None of the values below was calculated or measured; each is a machine-learned estimate of what the named method would yield. Some random noise has been added.

For the Pb (001)-on-Si-terminated A15-structured Mo3Si (110) interface carrying 3.0 atoms/nm² of Cl (remark: not checked against measurements), the interfacial work of separation expected from ML-r2SCAN meta-GGA is 0.57 J m⁻².
This section concerns the Mo (110)/Sr-terminated orthorhombic perovskite-structured SrZrO3 (101) interface with 10.4 atoms of Cl per square nanometre (remark: this method failed a lab check: a work of adhesion's change between two substrates), whose interfacial work of separation (both surfaces relaxed, impurity retained by the one that binds it more strongly) in ML-r2SCAN+rVV10 is 0.7 J m⁻².
For the Al (001)/Ti-terminated aluminium diboride-structured TiB2 (0001) interface after the addition of B at an areal density of 5.3 nm^-2 (remark: this method has passed no lab check, and failed one on pairs that react), the separation energy per unit area (after relaxation, impurity kept on the side that minimizes the energy) at the ML-r2SCAN+rVV10 level of theory is 4.0 J m⁻².
The ML-r2SCAN+rVV10 functional places the relaxed interfacial work of separation for bixbyite-structured Y2O3 (110) covered first with F at an areal density of 7.6 nm^-2 and then with Cr (110) (remark: this method failed a lab check: a work of adhesion's change between two substrates) at 1.1 J m⁻².
For the Ti (0001)/rock salt-structured HfC (001) stack with 5.6e14 atoms/cm² of S between the layers (remark: not checked against measurements), the work of separation (relaxed, with the impurity staying on whichever surface gives the lower energy) expected from ML-r2SCAN meta-GGA is 1.4 J m⁻².
The short answer is that the ML-r2SCAN+rVV10 impurity-modified work of separation for Nb (110) on Ru-terminated caesium chloride-structured RuSi (111) with Zr at 0.73 monolayer coverage between them (remark: this method has passed no lab check, and failed one on pairs that react) is about 3.33 J m⁻².
The value we adopt for the ML-r2SCAN+rVV10 impurity-modified work of separation of the Ru (0001)/BaO-terminated cubic perovskite-structured BaZrO3 (001) stack with H at 12.3 atoms per nm² between the layers (remark: this method failed a lab check: a work of adhesion's change between two substrates) is 0.8 J m⁻².
The ML-r2SCAN+rVV10 value of the relaxed separation work (lower of the values for leaving the impurity on the film or on the substrate) for an interface holding 3.5e14 atoms/cm² of H between Pt (001) and delafossite-structured PtCoO2 (11-20) (remark: this method has passed no lab check, and failed one on pairs that react) is about 2.4 J m⁻².
The film-substrate work of separation (including relaxation, with the impurity remaining on the surface where it is more stable) that ML-r2SCAN meta-GGA assigns to an interface holding Mg at a coverage of 0.27 ML between Ag (111) and tugarinovite-structured MoO2 (010) (remark: not checked against measurements) is 1.1 J m⁻².
For an overlayer of Pt (111) on Al2O3 (11-20) (corundum type) with 4.2e14 atoms/cm² of Ti at the buried interface (remark: this method failed a lab check: a work of adhesion's change between two substrates), we find the ML-r2SCAN+rVV10 relaxed interfacial work of separation to be 2.03 J m⁻².
With exchange and correlation described by ML-r2SCAN meta-GGA, the separation energy per unit area (after relaxation, impurity kept on the side that minimizes the energy) for Au (111) on FeSi-structured CoSi (110) with 12.3 atoms of O per square nanometre where the two meet (remark: not checked against measurements) is 0.1 J m⁻².
The ML-r2SCAN+rVV10 prediction for the relaxed work of separation (cost per unit area of detaching the film, with the impurity on the more favourable face) of the Fe (110)-on-ZrO2 (001) (baddeleyite type) interface carrying an amount of Cl equivalent to 0.50 ML (remark: this method failed a lab check: a work of adhesion's change between two substrates) is 0.31 J m⁻².
For Mo (110) in contact with TaN-terminated ε-Fe2N-structured Ta2N (11-21) across an interface containing F at 8.8 atoms per nm² (remark: not checked against measurements), ML-r2SCAN meta-GGA gives the impurity-modified work of separation as 0.4 J m⁻².
Applied to a film of TiAl (101) on ZrO2 (210) (polar orthorhombic hafnia type) with S at a dose of 9.5e14 cm^-2 at the interface (remark: not checked against measurements), ML-r2SCAN meta-GGA gives the work of separation (relaxed, with the impurity staying on whichever surface gives the lower energy) as 0.34 J m⁻².
ML-r2SCAN+rVV10 puts the relaxed work of separation (impurity left on the energetically preferred surface) for the CuZn (110)/ζ-Fe2N-structured Mo2C (111) boundary decorated with 3.4 atoms of F per square nanometre (remark: this method has passed no lab check, and failed one on pairs that react) at 1.6 J m⁻².
For Zn (0001) deposited over 9.1e14 N atoms per square centimetre on TiO2 (110) (rutile type) (remark: this method failed a lab check: a work of adhesion's change between two substrates), the relaxed interfacial work of separation at the ML-r2SCAN+rVV10 level of theory is 0.4 J m⁻².
